Estimated by a model fitted to DFT

With ML-r²SCAN+rVV10, we obtain for the Pmn21 TaIrTe4(001)/Fm-3m Co2FeAl(110) interface a work of separation of 1.26 J/m².
Calculations on the I41/amd TiO2(112)/Fm-3m BaO(100) interface with ML-r²SCAN+rVV10 yield a work of separation of 0.67 J/m².
Calculations on P4/nmm LaOF(100) on Pnma YScO3(001) with ML-r²SCAN+rVV10 yield a work of separation of 1.54 J/m².
Calculations on the Pnma LaAsTe(001)/I4/mmm Th2N2Te(102) interface with ML-r²SCAN+rVV10 yield a work of separation of 1.12 J/m².
With ML-r²SCAN+rVV10, we obtain for Pmmn Cu3Ge(100) on Pnma YAlO3(110) (remark: this method failed a lab check: work of separation) a work of separation of 0.87 J/m².
Calculations on the Fm-3m CeO2(110)/Fm-3m Rb2O(110) interface with ML-r²SCAN+rVV10 yield a work of separation of 1.11 J/m².
Calculations on the P63/mmc Mg(0001)/P63/mmc Dy(0001) interface with ML-r²SCAN+rVV10 yield a work of separation of 1.76 J/m².
Calculations on the P63/mmc Hf(0001)/R-3m AgInO2(01-12) interface with ML-r²SCAN+rVV10 (remark: this method failed a lab check: work of separation) yield a work of separation of 4.34 J/m².
With ML-r²SCAN+rVV10, we obtain for the Fm-3m NaCl(100)/R-3m Ba3As2O8(01-12) interface a work of separation of 0.5 J/m².
Calculations on the P63/mmc Mg(10-10)/P63/mcm Zr5Si3(0001) interface with ML-r²SCAN+rVV10 yield a work of separation of 2.04 J/m².
Calculations on the Pm-3m HoHg(100)/F-43m GaSb(110) interface with ML-r²SCAN+rVV10 (remark: this method failed a lab check: work of separation) yield a work of separation of 2.12 J/m².
Calculations on Fm-3m Yb(100) on I4/mcm CoSn2(110) with ML-r²SCAN+rVV10 yield a work of separation of 2.11 J/m².
With ML-r²SCAN+rVV10, we obtain for the Pnma Ni3B(010)/Pm-3m SrMg(100) interface a work of separation of 3.28 J/m².
With ML-r²SCAN+rVV10, we obtain for the I4/mmm TaNi2(001)/Pnma MoGe2(100) interface a work of separation of 3.77 J/m².
With ML-r²SCAN+rVV10, we obtain for P4/mmm MnPt(001) on R-3m CuInO2(01-12) (remark: this method failed a lab check: work of separation) a work of separation of 2.08 J/m².
Calculations on the Pa-3 PdSb2(100)/P42/mnm IrO2(110) interface with ML-r²SCAN+rVV10 yield a work of separation of 2.1 J/m².
With ML-r²SCAN+rVV10, we obtain for Fm-3m YSb(100) on Pnnm PtGe2(010) a work of separation of 1.18 J/m².
Calculations on the I4/mmm TiGa3(001)/P6/mmm Li3N(10-10) interface with ML-r²SCAN+rVV10 (remark: this method failed a lab check: work of separation) yield a work of separation of 1.98 J/m².
With ML-r²SCAN+rVV10, we obtain for Fm-3m Ag(100) on I4/mcm Hf2Si(001) a work of separation of 3.3 J/m².
Calculations on the Pm-3m NdHg(100)/Fm-3m Co2MnSi(211) interface with ML-r²SCAN+rVV10 yield a work of separation of 3.16 J/m².
With ML-r²SCAN+rVV10, we obtain for the P63mc AlN(0001)B/4H SiC(0001)B interface a work of separation of 3.47 J/m².
Calculations on the Pnma MoGe2(001)/P63/mmc Co(10-10) interface with ML-r²SCAN+rVV10 yield a work of separation of 3.48 J/m².
With ML-r²SCAN+rVV10, we obtain for the Pm-3m LuPd(110)/P4/mbm Mo3B2(100) interface a work of separation of 3.39 J/m².
Calculations on P213 RhSi(100) on Pm-3n Nb3Te(100) with ML-r²SCAN+rVV10 yield a work of separation of 3.39 J/m².